crystal & space group & system & functional & remark & result \\
\hline
ZnAgRuCa2 & P21/m & - & ML-DFT-r2SCAN & - & estimated band gap 0.00 eV \\
fcc Ge & - & dilute As dopant & ML-DFT-r2SCAN & - & heat of solution from its element 0.21 eV \\
Li4SeSO8 & R-3 & - & ML-DFT-r2SCAN & - & shear modulus 31.4 GPa \\
Ho2SrTe3(11-20) & P-3m1 & - & ML-DFT-r2SCAN & - & surface energy 0.50 J/m² \\
interface of Sr0.5Ba0.5TiO3 with AgNbO3 on a (001) KTaO3 substrate & - & - & an ML model of a dielectric-dependent hybrid + spin-orbit coupling & this method failed a lab check & hole barrier from the first layer into the second -0.50 eV \\
GaPtRh2(213) & I4/mmm & - & ML-DFT-r2SCAN & - & adsorption energy of NH3 by r2SCAN -0.97 eV \\
amorphous In47Zn33Al16Ga4 oxide & - & - & ML-r2SCAN+rVV10 & a learned potential made the glass & formation energy -1.96 eV/atom \\
PaTlCl6 & C2/m & - & ML-DFT-HSE06 & - & estimated band gap 3.65 eV \\
Ru7Ga2Zn6Al7Nb(10-10) & P-62m & - & ML-DFT-r2SCAN & - & work function 4.43 eV \\
MgRu2As2 & I4/mmm & neutral Ru vacancy, Ru-rich & ML-DFT-r2SCAN & - & formation energy 0.30 eV \\
Fm-3m ScB12(111) on C2/m Ga2O3(100) & - & - & ML-r2SCAN+rVV10 with HSE06 band edges & this method failed a lab check & electron barrier 0.11 eV \\
GaBi3 & Fm-3m & neutral Ga-site vacancy, in the gallium-rich limit & ML-DFT-r2SCAN & - & formation energy -0.06 eV \\